Estimates from a network trained on simulations for materials that may not exist

an ML model of a dielectric-dependent hybrid + SOC gives a SrZr₀.₂₅Hf₀.₇₅O₃/Sr₀.₅Ba₀.₅TiO₃ heterostructure, coherently strained to (001)-oriented SrHfO₃ (remark: this method failed a lab check) a band offset CBM(second layer) − CBM(first layer) of -2.22 eV. an ML model of a dielectric-dependent hybrid + SOC gives a β-Al₀.₅In₀.₂₅Ga₁.₂₅O₃/β-AlGaO₃ heterostructure, coherently strained to (−201)-oriented β-Al₁.₅Ga₀.₅O₃ (remark: this method failed a lab check) a band offset CBM(second layer) − CBM(first layer) of 0.72 eV. an ML model of a dielectric-dependent hybrid + SOC predicts that a BaSnO₃/SrZrO₃ heterostructure, coherently strained to (001)-oriented Sr₀.₅Pb₀.₅Zr₀.₅Ti₀.₅O₃ (remark: this method failed a lab check) has a band offset CBM(second layer) − CBM(first layer) of 2.64 eV. an ML model of a dielectric-dependent hybrid + SOC gives a BaTiO₃/AgSbO₃ heterostructure, coherently strained to (001)-oriented SrTiO₃ (remark: this method failed a lab check) a band offset CBM(second layer) − CBM(first layer) of -1.94 eV. an ML model of a dielectric-dependent hybrid + SOC predicts that a BaTiO₃/LaLu₀.₂₅Sc₀.₇₅O₃ heterostructure, coherently strained to (001)-oriented SrHf₀.₂₅Ti₀.₇₅O₃ (remark: this method failed a lab check) has a band offset CBM(second layer) − CBM(first layer) of 3.04 eV. an ML model of a dielectric-dependent hybrid + SOC predicts that Y0.5Bi0.5ScO3/Sr0.5Pb0.5SnO3 on K0.5Ag0.5NbO3(001) (remark: this method failed a lab check) has a band offset CBM(second layer) − CBM(first layer) of -1.31 eV. an ML model of a dielectric-dependent hybrid + SOC predicts that a PbZrO₃/Sr₀.₅Ba₀.₅ZrO₃ heterostructure, coherently strained to (001)-oriented BaTiO₃ (remark: this method failed a lab check) has a band offset CBM(second layer) − CBM(first layer) of 1.08 eV. an ML model of a dielectric-dependent hybrid + SOC gives a LaYO₃/Pb₀.₅Ba₀.₅HfO₃ heterostructure, coherently strained to (001)-oriented SrSnO₃ (remark: this method failed a lab check) a band offset CBM(second layer) − CBM(first layer) of -2.38 eV. an ML model of a dielectric-dependent hybrid + SOC gives a β-Al₀.₂₅In₀.₂₅Ga₁.₅O₃/β-Al₁.₅In₀.₂₅Ga₀.₂₅O₃ heterostructure, coherently strained to (001)-oriented β-In₀.₂₅Ga₁.₇₅O₃ (remark: this method failed a lab check) a band offset CBM(second layer) − CBM(first layer) of 0.81 eV. an ML model of a dielectric-dependent hybrid + SOC gives a PbTi₀.₂₅Zr₀.₇₅O₃/AgNbO₃ heterostructure, coherently strained to (001)-oriented K₀.₅Na₀.₅TaO₃ (remark: this method failed a lab check) a band offset CBM(second layer) − CBM(first layer) of -1.05 eV. an ML model of a dielectric-dependent hybrid + SOC gives a KNbO₃/Ca₀.₅Sr₀.₅SnO₃ heterostructure, coherently strained to (001)-oriented NaTaO₃ (remark: this method failed a lab check) a band offset CBM(second layer) − CBM(first layer) of 1.49 eV. an ML model of a dielectric-dependent hybrid + SOC gives a PbTi₀.₅Sn₀.₅O₃/SrHfO₃ heterostructure, coherently strained to (001)-oriented Sr₀.₅Pb₀.₅Zr₀.₂₅Sn₀.₇₅O₃ (remark: this method failed a lab check) a band offset CBM(second layer) − CBM(first layer) of 2.10 eV. an ML model of a dielectric-dependent hybrid + SOC predicts that a KSb₀.₅Ta₀.₅O₃/CaGe₀.₅Zr₀.₅O₃ heterostructure, coherently strained to (001)-oriented SrHfO₃ (remark: this method failed a lab check) has a band offset CBM(second layer) − CBM(first layer) of 1.49 eV. an ML model of a dielectric-dependent hybrid + SOC gives a Ca₀.₅Ba₀.₅SnO₃/KSb₀.₇₅Ta₀.₂₅O₃ heterostructure, coherently strained to (001)-oriented PbSn₀.₅Ti₀.₅O₃ (remark: this method failed a lab check) a band offset CBM(second layer) − CBM(first layer) of -1.11 eV. an ML model of a dielectric-dependent hybrid + SOC predicts that β-AlIn0.25Ga0.75O3/β-Al1.25In0.25Ga0.5O3 on β-AlGaO3(010) (remark: this method failed a lab check) has a band offset CBM(second layer) − CBM(first layer) of 0.13 eV. an ML model of a dielectric-dependent hybrid + SOC predicts that a SrSnO₃/LaScO₃ heterostructure, coherently strained to (001)-oriented LaInO₃ (remark: this method failed a lab check) has a band offset CBM(second layer) − CBM(first layer) of 2.68 eV. an ML model of a dielectric-dependent hybrid + SOC predicts that a SrGe₀.₂₅Sn₀.₇₅O₃/AgTaO₃ heterostructure, coherently strained to (001)-oriented SrTiO₃ (remark: this method failed a lab check) has a band offset CBM(second layer) − CBM(first layer) of 0.10 eV. an ML model of a dielectric-dependent hybrid + SOC gives Ca0.5Pb0.5TiO3/CaTiO3 on LaScO3(001) (remark: this method failed a lab check) a band offset CBM(second layer) − CBM(first layer) of 0.15 eV. an ML model of a dielectric-dependent hybrid + SOC gives LaAlO3/KNbO3 on SrHf0.5Ge0.5O3(001) (remark: this method failed a lab check) a band offset CBM(second layer) − CBM(first layer) of -2.39 eV. an ML model of a dielectric-dependent hybrid + SOC predicts that K0.5Na0.5SbO3/LaScO3 on BaSnO3(001) (remark: this method failed a lab check) has a band offset CBM(second layer) − CBM(first layer) of 3.95 eV. an ML model of a dielectric-dependent hybrid + SOC predicts that a SrTi₀.₅Hf₀.₅O₃/NaSbO₃ heterostructure, coherently strained to (001)-oriented SrTiO₃ (remark: this method failed a lab check) has a band offset CBM(second layer) − CBM(first layer) of -2.20 eV. an ML model of a dielectric-dependent hybrid + SOC predicts that a LaScO₃/Ca₀.₅Sr₀.₅ZrO₃ heterostructure, coherently strained to (001)-oriented LaInO₃ (remark: this method failed a lab check) has a band offset CBM(second layer) − CBM(first layer) of -0.71 eV. an ML model of a dielectric-dependent hybrid + SOC predicts that β-Ga2O3/β-Al0.25Ga1.75O3 on β-Al1.5In0.5O3(001) (remark: this method failed a lab check) has a band offset CBM(second layer) − CBM(first layer) of 0.19 eV. an ML model of a dielectric-dependent hybrid + SOC gives PbZr0.75Hf0.25O3/NaTaO3 on PrScO3(001) (remark: this method failed a lab check) a band offset CBM(second layer) − CBM(first layer) of -0.12 eV. an ML model of a dielectric-dependent hybrid + SOC predicts that a LaSc₀.₅Ga₀.₅O₃/Sr₀.₅Ba₀.₅TiO₃ heterostructure, coherently strained to (001)-oriented NaNbO₃ (remark: this method failed a lab check) has a band offset CBM(second layer) − CBM(first layer) of -3.14 eV. an ML model of a dielectric-dependent hybrid + SOC gives a SrTi₀.₇₅Zr₀.₂₅O₃/NaSbO₃ heterostructure, coherently strained to (001)-oriented LaAl₀.₇₅Y₀.₂₅O₃ (remark: this method failed a lab check) a band offset CBM(second layer) − CBM(first layer) of -1.12 eV. an ML model of a dielectric-dependent hybrid + SOC gives a NaSb₀.₅Ta₀.₅O₃/Ca₀.₅Pb₀.₅Sn₀.₅Ti₀.₅O₃ heterostructure, coherently strained to (001)-oriented PrScO₃ (remark: this method failed a lab check) a band offset CBM(second layer) − CBM(first layer) of 0.10 eV. an ML model of a dielectric-dependent hybrid + SOC predicts that an Ag₀.₅K₀.₅TaO₃/Pb₀.₅Ba₀.₅TiO₃ heterostructure, coherently strained to (001)-oriented SrTiO₃ (remark: this method failed a lab check) has a band offset CBM(second layer) − CBM(first layer) of -0.27 eV. an ML model of a dielectric-dependent hybrid + SOC gives a KSbO₃/PbTiO₃ heterostructure, coherently strained to (001)-oriented BiAlO₃ (remark: this method failed a lab check) a band offset CBM(second layer) − CBM(first layer) of 2.16 eV. an ML model of a dielectric-dependent hybrid + SOC gives a NaSb₀.₂₅Ta₀.₇₅O₃/LaYO₃ heterostructure, coherently strained to (001)-oriented LaInO₃ (remark: this method failed a lab check) a band offset CBM(second layer) − CBM(first layer) of 2.95 eV. an ML model of a dielectric-dependent hybrid + SOC gives a Ba₀.₅Sr₀.₅Hf₀.₅Sn₀.₅O₃/Sr₀.₅Pb₀.₅Zr₀.₇₅Ti₀.₂₅O₃ heterostructure, coherently strained to (001)-oriented PbZrO₃ (remark: this method failed a lab check) a band offset CBM(second layer) − CBM(first layer) of -1.79 eV. an ML model of a dielectric-dependent hybrid + SOC predicts that a NaNbO₃/CaHfO₃ heterostructure, coherently strained to (001)-oriented AgNbO₃ (remark: this method failed a lab check) has a band offset CBM(second layer) − CBM(first layer) of 3.07 eV.